Crystal  Space group  Theory  Im ε_inter at ħω = 5 eV
Mg3In  P6_3/mmc  ML-DFT (r2SCAN)  1.0
Y2HfPd9  P4/mmm  ML-DFT (r2SCAN)  10